Machine-learning estimates, not calculations

Formula & Method & Remark & Interface separation energy [J m⁻²] \\
\hline
NbGa3 (101) deposited on hexagonal MoTe2 (0001) & ML-predicted r2SCAN+rVV10 & this method failed a lab check: work of separation & 0.63 \\
R-3m CdCl2(0001) on Fm-3m CaS(100) & ML-predicted r2SCAN+rVV10 & - & 0.24 \\
MoC (10-10) deposited on KBr (100) & ML-predicted r2SCAN+rVV10 & this method failed a lab check: work of separation & 0.4 \\
YB4 (100) deposited on YVO4 (100) & ML-predicted r2SCAN+rVV10 & this method failed a lab check: work of separation & 1.59 \\